Machine-learning estimates for real and hypothetical materials (not calculations):

Sr₅Ir₂O₉(112̄2) surface [P321], from the bulk band edges by ML-HSE06 -> VBM depth below vacuum 3.87 eV
Pb₃Sb₃O₁₁ [P4/nmm], O diffusion via vacancies, ion charge: -2, path: the easiest by ML-HSE06 on a learned potential's paths -> diffusion barrier 0.96 eV